Surrogate-model predictions

cubic In2O3, one Sr atom in place of a host In atom and Zn on the In sublattice on neighbouring sites; ML-HSE06 (remark: shallow levels aren't counted); transition level for +1/0 relative to the VBM 0.59 eV
Hf0.5Zr0.5O2 in hafnia's polar orthorhombic form, with Hf and Zr in alternate (001) planes, nearest-neighbour pair of the P_Zr substitutional defect and an interstitial Mn atom; ML-estimated HSE06 (remark: shallow levels aren't counted); energy of the -3/-4 transition above the valence band top 5.23 eV
cubic Sc2O3, Al occupying one Sc site in the first coordination shell of Ge occupying one Sc site; ML-predicted HSE06 (remark: shallow levels aren't counted); energy of the -1/-3 transition above the valence band top 5.4 eV
4H-SiC, complex of As in place of one C atom and F in place of one C atom; estimated HSE06 (remark: shallow levels aren't counted); thermodynamic charge transition level (+4/+2) from the valence band 0.28 eV
2H-MoS2, P-on-Mo substitution paired with As on the S sublattice at nearest-neighbour distance; ML-estimated HSE06 (remark: shallow levels aren't counted); energy of the -1/-2 transition above the valence band top 1.08 eV
wurtzite AlN, P on the N sublattice directly beside O at an interstitial site; ML-estimated HSE06 (remark: shallow levels aren't counted); ε(+2/+1) referenced to the valence band edge 1.27 eV
theta-Al2O3, F_O-Zr_Al complex; ML-HSE06 (remark: shallow levels aren't counted); ε(-1/-2) − E_V 6.05 eV
crystalline InGaZnO4, with Ga and Zn ordered in rows, P_Ga-O_i pair; surrogate HSE06 (remark: shallow levels aren't counted); transition level above valence band (+2/0) 1.82 eV